Properties predicted by machine learning for real and hypothetical materials (not first-principles results):

ML-r²SCAN+rVV10 gives the scandium monosilicide (111)/cubic lanthanum(100) interface a contact potential of 1.20 eV.
ML-r²SCAN+rVV10 predicts that the Zr5Te4(110)/nickel monosilicide (001) interface has a contact potential of -1.03 eV.
ML-r²SCAN+rVV10 predicts that the dysprosium(10-10)/Ta2Se(001) interface has a contact potential of -0.24 eV.
ML-r²SCAN+rVV10 gives the tungsten disilicide (001)/Ti2AlC(0001) interface a contact potential of -0.18 eV.
ML-r²SCAN+rVV10 predicts that the platinum digermanide (110)/FeAl6(001) interface has a contact potential of 0.07 eV.
ML-r²SCAN+rVV10 predicts that the nickel diantimonide (010)/PdGa(100) interface has a contact potential of 0.21 eV.
ML-r²SCAN+rVV10 predicts that the titanium nitride (100)/titanium disilicide (111) (Fddd) interface has a contact potential of -1.74 eV.
ML-r²SCAN+rVV10 gives the niobium(110)/dinickel germanide (101) interface a contact potential of -0.21 eV.
ML-r²SCAN+rVV10 gives the molybdenum phosphide (10-10)/nickel carbide (10-14) interface a contact potential of 0.95 eV.
ML-r²SCAN+rVV10 gives Pm-3m AuZn(110) on Fm-3m CoSi2(110), fit 4 a contact potential of -0.06 eV.
ML-r²SCAN+rVV10 predicts that the HfRu(111)/technetium(0001) interface, fit 2 has a contact potential of -0.52 eV.
ML-r²SCAN+rVV10 predicts that the Gd2BiO2(101)/CoPt(100) interface has a contact potential of -1.38 eV.
ML-r²SCAN+rVV10 gives P6/mmm ScB2(10-11) on Fm-3m LaMg3(110) a contact potential of 0.15 eV.
ML-r²SCAN+rVV10 predicts that P63/mmc NiSb(0001) on Fm-3m Ir2P(100) has a contact potential of -0.65 eV.
ML-r²SCAN+rVV10 predicts that the tin(101)/manganese bismuth (10-10) interface, fit 2 has a contact potential of -0.22 eV.
ML-r²SCAN+rVV10 predicts that the β-Co(100)/Zr3O(11-23) interface has a contact potential of 0.91 eV.
ML-r²SCAN+rVV10 predicts that the magnesium(0001)/MgAu(111) interface has a contact potential of -0.50 eV.
ML-r²SCAN+rVV10 gives the cobalt monoboride (210)/CoPt(001) interface a contact potential of 0.75 eV.
ML-r²SCAN+rVV10 gives P63/mmc RhTe(10-10) on Fm-3m Au(100), fit 3 a contact potential of -0.36 eV.
ML-r²SCAN+rVV10 gives the BaAg2(121)/Mo3B2(100) interface a contact potential of -1.72 eV.
ML-r²SCAN+rVV10 gives the TmMg(111)/gold(111) interface a contact potential of -2.38 eV.
ML-r²SCAN+rVV10 gives the Zr2Ni(211)/NbIr3(110) interface a contact potential of -0.64 eV.
ML-r²SCAN+rVV10 gives the silver(111)/V3Sb(110) interface a contact potential of 0.70 eV.
ML-r²SCAN+rVV10 predicts that P4/nmm ZrSiSe(001) on Fm-3m Rh(111) has a contact potential of -0.29 eV.
ML-r²SCAN+rVV10 predicts that the LaRu2(111)/Sb2Te(0001) interface has a contact potential of -1.75 eV.
ML-r²SCAN+rVV10 gives the ruthenium(0001)/tantalum diarsenide (100) interface a contact potential of 0.14 eV.
ML-r²SCAN+rVV10 predicts that the PdCoO2(01-15)/Ta4AlC3(0001) interface, fit 2 has a contact potential of -0.06 eV.
ML-r²SCAN+rVV10 gives Fm-3m TaN(100) on P-3m1 Ti2O(01-11) a contact potential of -0.53 eV.
ML-r²SCAN+rVV10 predicts that the VTc(110)/cobalt distannide (101) interface has a contact potential of 0.39 eV.
ML-r²SCAN+rVV10 gives the dizirconium silicide (001)/Ti2AlN(0001) interface a contact potential of -0.49 eV.
ML-r²SCAN+rVV10 predicts that the titanium hydride (101)/V2GaC(0001) interface has a contact potential of -0.71 eV.
ML-r²SCAN+rVV10 predicts that the CaAg(001)/titanium disilicide (111) (Fddd) interface, fit 2 has a contact potential of -1.37 eV.